Estimates, from a fitted model

compound | ML-estimated high-frequency dielectric constant
Ca3In2B8O18: 3.0
Sr6B5N9: 3.7
Rb0.05K0.95I: 2.7
Ca3Sb2F16: 1.7
Cl2O3: 3.2
CdSPb2O6: 4.0
Zr3In3Ga3N10: 7.1
AgH: 7.6